Machine-learning estimates for real and hypothetical materials (not first-principles results).

| crystal | functional | remark | ideal work of separation [J/m²] |
|---|---|---|---|
| interface between Mg (0001) and Mo2C (111) (ζ-Fe2N structure) | ML-r²SCAN+rVV10 | this method failed a lab check | 2.47 |
| La(001) on ZrO2(−111) (baddeleyite structure) | ML-r²SCAN+rVV10 | this method failed a lab check | 1.64 |
| Pt(001) on Mo2C(110) (ζ-Fe2N structure) | ML-r²SCAN+rVV10 | this method failed a lab check | 4.77 |
| interface between Pb (111) and VB (101) (CrB structure) | ML-r²SCAN+rVV10 | this method failed a lab check | 1.82 |
| RuAl(110) on ZnO(11−20) (wurtzite structure) | ML-r²SCAN+rVV10 | this method failed a lab check | 1.82 |
| Ir(001) on V2C(111) (ζ-Fe2N structure) | ML-r²SCAN+rVV10 | this method failed a lab check | 5.10 |
| interface between Re (0001) and ScPO4 (100) (zircon structure) | ML-r²SCAN+rVV10 | this method failed a lab check | 0.87 |
| interface between Zr (0001) and YAlO3 (100) (orthorhombic perovskite structure) | ML-r²SCAN+rVV10 | this method failed a lab check | 2.12 |
| interface between RuAl (110) and VB (101) (CrB structure) | ML-r²SCAN+rVV10 | this method failed a lab check | 4.45 |
| interface between K (110) and IrO2 (110) (rutile structure) | ML-r²SCAN+rVV10 | this method failed a lab check | 2.14 |
| Pd(001) on NiSi(111) (MnP structure) | ML-r²SCAN+rVV10 | this method failed a lab check | 4.16 |
| Fe(110) on CaO(110) (rock salt structure) | ML-r²SCAN+rVV10 | this method failed a lab check | 1.92 |